Estimated by a model fitted to DFT

{"compound": "RuO2(110) [P42/mnm]/Fe(100) [Im-3m] interface", "method": "ML-estimated r²SCAN+rVV10", "work of separation (WoS) [J m-2]": 3.18}
{"compound": "ZnTe(111)A [F-43m]/BaMg2P2(0001) [P-3m1] interface", "method": "ML-estimated r²SCAN+rVV10", "work of separation (WoS) [J m-2]": 0.91}
{"compound": "YB12(111) [Fm-3m]/MgB9N(0001) [R-3m] interface", "method": "ML-estimated r²SCAN+rVV10", "remark": "this method failed a lab check: work of separation", "work of separation (WoS) [J m-2]": 5.68}
{"compound": "V(110) on YTaO4(−111) (M′-fergusonite structure)", "method": "ML-estimated r²SCAN+rVV10", "remark": "this method failed a lab check: a work of adhesion's change between two substrates", "interfacial cleavage energy [J m-2]": 2.17}
{"compound": "Fd-3m ZrMo2(100) on Pnma SrRuO3(100)", "method": "ML-estimated r²SCAN+rVV10", "work of separation (WoS) [J m-2]": 3.76}
{"compound": "Y3Ge5(011) [Fdd2]/Zr5Te4(100) [I4/m] interface", "method": "ML-estimated r²SCAN+rVV10", "work of separation (WoS) [J m-2]": 1.06}
{"compound": "CrB4(100) [Pnnm]/ZnSnSb2(100) [I-42d] interface", "method": "ML-estimated r²SCAN+rVV10", "remark": "this method failed a lab check: work of separation", "work of separation (WoS) [J m-2]": 2.37}
{"compound": "ZrMo2(110) [Fd-3m]/NaHoS2(10-14) [R-3m] interface", "method": "ML-estimated r²SCAN+rVV10", "remark": "this method failed a lab check: work of separation", "work of separation (WoS) [J m-2]": 1.71}